Predictions of a model fitted to DFT for real and hypothetical materials (not simulated directly).

ML-r2SCAN+rVV10 predicts that Hf8O2N (P-3m1) has a cohesive energy of the solid of 7.20 eV atom⁻¹.
ML-r²SCAN predicts that Y2AuPt (Pmc21) has an intensity reflection coefficient at 450 nm of 41.7 %.
ML-r2SCAN+rVV10 predicts that BaSr3Te4 (I4/mmm) has an estimated direct band gap deformation potential ∂E_g,dir/∂ln V of 2.25 eV.
ML-r²SCAN gives Ca2V4AgSn3 (P-4m2) an E_coh with spin-orbit coupling of 3.70 eV atom⁻¹.
ML-r²SCAN gives Rb4Al2S5 (Pna21) a highest longitudinal piezoelectric constant e of 0.18 C m⁻².
ML-r2SCAN+rVV10 predicts that Sc6SnBi2Te3 (C2/m) has an absorptive part of the interband relative permittivity at 1.25 eV of 10.6.
ML-r²SCAN gives Mg2IrFe3Ge4 (P-4m2) an E_form (SOC) of -0.14 eV atom⁻¹.
ML-r²SCAN predicts that Mg2SSe (R-3m) has an estimated derivative of the band gap with respect to ln V of -1.59 eV.
ML-r2SCAN shifted to the HSE06 gap gives Ag2MgO2 (Ibam) a lowest photon energy with direct absorption coefficient α_dir ≥ 1 μm⁻¹ of 2.58 eV.
ML-r2SCAN+rVV10 shifted to the HSE06 gap gives Mg4Te3S (Pmn21) an estimated excess of the optical onset over the energy gap of 0.092 eV.
ML-r2SCAN+rVV10 predicts that Y8As3SeTe4 (R-3m) has a maximum plasma frequency of 3.76 eV.
ML-r2SCAN shifted to the HSE06 gap gives Ca5TaN5 (Pbcm) a lowest photon energy with direct absorption coefficient α_dir ≥ 1 μm⁻¹ of 2.88 eV.